Machine-learning estimates for possibly hypothetical materials (not calculations).

[ML-r²SCAN+rVV10] monoclinic K3BiBr6 (P21/c, monoclinic), (211) face: surface energy = 0.24 J/m²
[ML-GGA-PBEsol] monoclinic Fe2Ni5Pd2 (C2/m, monoclinic), (100) face: surface energy = 2.25 J/m²
[ML-r²SCAN] hexagonal NiZn2 (P-62m, hexagonal), (11-21) face: surface energy = 1.36 J/m²
[ML-r²SCAN] orthorhombic Sc5Ge4 (Pnma, orthorhombic), (120) face: surface energy = 1.38 J/m²
[ML-r²SCAN+rVV10] orthorhombic Sr4MnLaO3N (Imm2, orthorhombic), (101) face: surface energy = 0.76 J/m²
[ML-r²SCAN] Hf4VC5 (P63/mmc), (10-13) surface: surface energy = 2.59 J/m²
[ML-r²SCAN+rVV10] orthorhombic MnNi3Zn2 (Pmmm, orthorhombic), (001) face: surface energy = 2.10 J/m²
[ML-r²SCAN] orthorhombic Y6Mn2Ga (Immm, orthorhombic), (010) face: surface energy = 1.11 J/m²